{"compound": "Pnma Co2Si(100) on R-3m KSmS2(0001)", "method": "ML-r2SCAN+rVV10 with HSE06 band edges", "remark": "this method failed a lab check; 4f levels left out", "n-SBH [eV]": 1.7}
{"compound": "face-centered cubic silver(111)/rhombohedral In₆WO₁₂(0001) interface", "method": "ML-r2SCAN+rVV10 with HSE06 band edges", "remark": "this method failed a lab check", "n-SBH [eV]": 0.3}
{"compound": "cubic YPt₃(100)/loellingite iron diarsenide (010) interface", "method": "ML-r2SCAN+rVV10 with HSE06 band edges", "remark": "this method failed a lab check", "n-SBH [eV]": 0.4}
{"compound": "hexagonal tantalum diboride (0001)/tetragonal Ca₄Sb₂O(001) interface", "method": "ML-r2SCAN+rVV10 with HSE06 band edges", "remark": "this method failed a lab check", "n-SBH [eV]": 0.0}
{"compound": "monoclinic hafnium tritelluride (001)/cubic cadmium selenide (110) interface, coincidence cell 2", "method": "ML-r2SCAN+rVV10 with HSE06 band edges", "remark": "this method failed a lab check", "n-SBH [eV]": 0.4}
{"compound": "fcc gold(100)/sodalite-type tetracalcium trialuminate (100) interface", "method": "ML-r2SCAN+rVV10 with HSE06 band edges", "remark": "this method failed a lab check", "n-SBH [eV]": 2.8}
{"compound": "P41212 Ti5Si4(100) on Pnma LaGaO3(100)", "method": "ML-r2SCAN+rVV10 with HSE06 band edges", "remark": "this method failed a lab check", "n-SBH [eV]": 1.6}
{"compound": "tetragonal titanium aluminide (101)/brownmillerite-type dicalcium aluminate (010) interface", "method": "ML-r2SCAN+rVV10 with HSE06 band edges", "remark": "this method failed a lab check", "n-SBH [eV]": 1.3}
{"compound": "tetragonal Nb₂₁S₈(110)/cubic magnesium selenide (100) interface", "method": "ML-r2SCAN+rVV10 with HSE06 band edges", "remark": "this method failed a lab check", "n-SBH [eV]": 0.2}
{"compound": "hexagonal ruthenium(101̄0)/orthorhombic yttrium fluoride (111) interface", "method": "ML-r2SCAN+rVV10 with HSE06 band edges", "remark": "this method failed a lab check", "n-SBH [eV]": 4.0}
{"compound": "tetragonal molybdenum disilicide (001)/rhombohedral boron subphosphide (101̄1) interface", "method": "ML-r2SCAN+rVV10 with HSE06 band edges", "remark": "this method failed a lab check", "n-SBH [eV]": 1.5}
{"compound": "tantalum nitride (101̄1) (P6̄m2)/tetragonal Si₃Ge(112) [diamond structure (110)] interface", "method": "ML-r2SCAN+rVV10 with HSE06 band edges", "remark": "this method failed a lab check", "n-SBH [eV]": 0.5}